Estimates for ideal, clean interfaces

formula; theory; remark; interface separation energy [J m⁻²]
Pbam Ti9Se2(010) on P21/m TiS3(001); ML-predicted r2SCAN+rVV10; this method failed a lab check: work of separation; 2.85
film of HfMo2(100) on Ti2GaC(0001); ML-predicted r2SCAN+rVV10; -; 4.26
film of NdSb(100) on LaSF(001); ML-predicted r2SCAN+rVV10; this method failed a lab check: work of separation; 0.56
R-3c LaCuO3(01-12) on Cmce CoGe2(111); ML-predicted r2SCAN+rVV10; -; 3.06
film of IrSi(011) on BaAl2Te4(100); ML-predicted r2SCAN+rVV10; this method failed a lab check: work of separation; 0.5
P6222 CrSi2(10-10) on Fm-3m CsH(110); ML-predicted r2SCAN+rVV10; -; 1.48
Fm-3m HfN(100) on I-42d AgGaS2(110); ML-predicted r2SCAN+rVV10; this method failed a lab check: work of separation; 1.66
Pnma PtGe(011) on Cmcm YGe3(010); ML-predicted r2SCAN+rVV10; -; 2.34